{"formula": "Pnma BaI2(100) on P63/mmc WS2(0001)", "xc": "ML-r2SCAN+rVV10 with HSE06 band edges", "valence offset (film less substrate) [eV]": -1.40}
{"formula": "Pt2Ga2Zn", "sg": "No. 164", "case": "(01-12) surface", "xc": "ML-DFT-r2SCAN", "surface energy [J/m2]": 1.11}
{"formula": "Ti3Co2Au", "sg": "No. 123", "case": "(215) surface", "xc": "ML-DFT-r2SCAN", "surface energy [J/m2]": 2.04}
{"formula": "NbVAl", "sg": "No. 38", "case": "(102) surface", "xc": "ML-DFT-r2SCAN", "adsorption energy of O by r2SCAN [eV]": -2.77}